Calculated results with some random noise added

Formula & Symmetry & Case & Functional & Remark & Result \\
\hline
ferroelectric orthorhombic hafnium oxide & - & Y-on-Hf substitution adjacent to a Si-on-Hf substitution & approximate HSE06 & - & E_b for (Si_{Hf}-Y_{Hf})³⁻ from Si_{Hf}²⁻ + Y_{Hf}¹⁻ (isolated defects minus complex) 0.36 eV \\
alpha-quartz silica & P3₂21, no. 154 & Zr-on-Si substitution adjacent to a Hf-on-Si substitution & approximate HSE06 & - & acceptor ionization energy (0/1-) 6.66 eV \\
4H-silicon carbide & - & Be-on-Si substitution adjacent to an Al-on-Si substitution & approximate HSE06 & - & E_b for (Al_{Si}-Be_{Si})¹⁻ from Al_{Si}¹⁻ + Be_{Si}⁰ (isolated defects minus complex) -0.13 eV \\
diamond cubic Si & Fd-3m & P on Si's site next to interstitial Si & approximate HSE06 & P_Si–Si_i(+1) has rearranged away from the named sites; P_Si–Si_i(0) has rearranged away from the named sites & (1+/0) thermodynamic transition level above the valence band edge 0.62 eV \\
β-Ga2O3 & C2/m & Al on Ga's site next to F on O's site & approximate HSE06 & - & E_b for E_F at the CBM (isolated defects minus complex) -0.09 eV \\